Machine-learning estimates, not calculations

Fd-3m C(110) on Fd-3m Lu2Ti2O7(110) by ML-estimated r2SCAN+rVV10 => separation work 1.44 J m-2
fcc Cu(111)/SiO2(101) (P41212) stack by ML-estimated r2SCAN+rVV10 (remark: this method failed a lab check: work of separation) => separation work 1.71 J m-2
P63/mmc Ta3AlC2(0001) on Pm-3m NdCd(111) by ML-estimated r2SCAN+rVV10 => separation work 3.23 J m-2
C2/m MgV2O6(001) on Pnma BaH2(011) by ML-estimated r2SCAN+rVV10 => separation work 1.02 J m-2
cubic YIr2(110)/tetragonal ZrO2(100) stack by ML-estimated r2SCAN+rVV10 (remark: this method failed a lab check: work of separation) => separation work 2.08 J m-2
tetragonal W5Si3(101)/rhombohedral HgIn(01-12) stack by ML-estimated r2SCAN+rVV10 => separation work 2.06 J m-2
cubic CuI(111)A/trigonal SrMg2Bi2(0001) stack by ML-estimated r2SCAN+rVV10 => separation work 0.57 J m-2
B2 ErMg(100)/chalcopyrite CaGeN2(100) stack by ML-estimated r2SCAN+rVV10 (remark: this method failed a lab check: work of separation) => separation work 3.06 J m-2
hexagonal Ta2AlC(0001)/hexagonal Ti(0001) stack by ML-estimated r2SCAN+rVV10 => separation work 5.19 J m-2
monoclinic Nb6C5(110)/TaN(10-11) (P-6m2) stack by ML-estimated r2SCAN+rVV10 => separation work 3.78 J m-2
monoclinic TaON(111)/M'-GdTaO4(11-1) stack by ML-estimated r2SCAN+rVV10 => separation work 2.37 J m-2
C15 ZrW2(100)/triclinic HfZrO4(001) [baddeleyite (001)] stack by ML-estimated r2SCAN+rVV10 (remark: this method failed a lab check: work of separation) => separation work 2.85 J m-2
zinc-blende BeTe(110)/pyrochlore Lu2Sn2O7(110) stack by ML-estimated r2SCAN+rVV10 => separation work 0.8 J m-2
cubic TbHg(111)/hexagonal Ru(10-10) stack by ML-estimated r2SCAN+rVV10 => separation work 3.73 J m-2
hexagonal TaB2(0001)/tetragonal Hf2Si(101) stack by ML-estimated r2SCAN+rVV10 => separation work 4.41 J m-2
cubic Cu3Au(100)/monoclinic NbTe2(10-1) stack by ML-estimated r2SCAN+rVV10 => separation work 1.3 J m-2